an ML model of a dielectric-dependent hybrid + SOC gives the junction between PbZrxSn1−xO3 (x = 0.25) and LaScxLu1−xO3 (x = 0.75), coherently strained to (001)-oriented BaSnO3 (remark: this method failed a lab check) a valence band offset ΔEv (positive if lower in the second layer) of 0.30 eV.